Surrogate-model predictions

monoclinic Cu2SiS3(010)/orthorhombic Ca2Si(011)
functional: surrogate r2SCAN+rVV10
work of interfacial separation: 1.5 J/m^2

rhombohedral HgIn(10-14)/hexagonal Co(10-10)
functional: surrogate r2SCAN+rVV10
work of interfacial separation: 2.28 J/m^2

tetragonal WSi2(001)/rhombohedral CdCl2(0001)
functional: surrogate r2SCAN+rVV10
remark: this method failed a lab check: work of separation
work of interfacial separation: 0.25 J/m^2

fcc Cu(111)/bcc Cr(110)
functional: surrogate r2SCAN+rVV10
work of interfacial separation: 3.78 J/m^2